# Output of a DFT surrogate for materials that may not exist (not simulated directly)

We ran ML-r2SCANh on Sr6CaSn(BO3)6 (R-3) (remark: without LO-TO splitting) and found that its highest Γ-point phonon frequency is 1358 1/cm.

When amorphous Al0.6Ta0.4O1.9 on monolayer MoS2 is calculated with ML-r2SCAN with hybrid band edges (remark: a learned potential made the glass; this method failed a lab check), the conduction band offset of Al0.6Ta0.4O1.9 with respect to MoS2 is 1.72 eV.

We ran ML-r2SCAN with HSE06 band edges on interstitial O in La4Sc2O9 (P21/c) (in the growth that favours it most) (remark: further charges may be stable) and found that its formation energy with the Fermi level at midgap is -0.12 eV.

We ran ML-r2SCAN with HSE06's shift on a-Ta3Si25Te72 (at.%) (remark: a learned potential made the glass; this method failed a lab check) and found that its estimated Tauc optical gap is 1.02 eV.

When FeGa2S4 (I-42m) is calculated with ML-r²SCAN, the static relative permittivity is 8.8.

We ran ML-r²SCAN on BaPuWO6 (P-31c) and found that its formation energy per atom is -2.98 eV atom⁻¹.

We ran ML-HSE06+SOC on a GaAs0.125P0.5Sb0.375/Si0.6875Ge0.3125 heterostructure (substrate: GaAs(001)) (remark: this method failed a lab check) and found that its conduction band offset of Si0.6875Ge0.3125 with respect to GaAs0.125P0.5Sb0.375 is -0.66 eV.

We ran ML-r²SCAN on a neutral vacant Zn site (Va_Zn) in Zr3Ru4Zn (R-3m) (Zn-rich) and found that its E_f is 2.61 eV.

We ran ML-r2SCAN+rVV10 on NaSmS2 (R-3m) (remark: without LO-TO splitting) and found that its highest Γ-point phonon frequency is 271 1/cm.

When Ca4Sc2Ta4SnS12O6 (P21/m) (T/K = 300) is calculated with ML-r²SCAN, the k_L (no isotope scattering) is 1.81 W/m-K.

We ran ML-r2SCAN+rVV10 with HSE06 band edges on monolayer GeS on Zn(10-10) (remark: this method failed a lab check) and found that its n-type Schottky barrier is 0.94 eV.

When a-B62C9H20N9 (1.770 g/cc) is calculated with ML-r2SCAN+rVV10 (remark: a learned potential made the glass), the E is 147 GPa.